Task: estimate the ML-PBEsol + SOC result for the Pt-Tm compound PtTm (P4/mmm, tetragonal).
Answer: intrinsic resistivity at 300 K 10.7 μΩ·cm

Q: What does ML-DFT (r2SCAN) give for CuAl2Se4 (I-42m)?
A: The intrinsic resistivity at 300 K is 57 μΩ·cm.

Task: estimate the ML-DFT-PBEsol result for Fe6Ge2B (P-62m, hexagonal).
Answer: intrinsic resistivity at 300 K 25.5 μΩ·cm

Task: estimate the ML-DFT (r2SCAN) result for yttrium zirconium nitride (Y4ZrN5) (I4/m, tetragonal).
Answer: intrinsic resistivity at 300 K 21.5 μΩ·cm

Q: What does ML-DFT-PBEsol give for the Ta-Rh-Zn compound TaRhZn (P4/mmm, tetragonal)?
A: The intrinsic resistivity at 300 K is 17.2 μΩ·cm.

Q: What does ML-DFT (r2SCAN) give for strontium technetium carbide (Sr2TcC2) (Pnma, orthorhombic)?
A: The intrinsic resistivity at 300 K is 68 μΩ·cm.

Task: estimate the ML-DFT (r2SCAN) result for Nb2CSe (P63/mmc).
Answer: intrinsic resistivity at 300 K 41.6 μΩ·cm

Task: estimate the ML-DFT (r2SCAN) result for GdNiIn (P-62m).
Answer: intrinsic resistivity at 300 K 55 μΩ·cm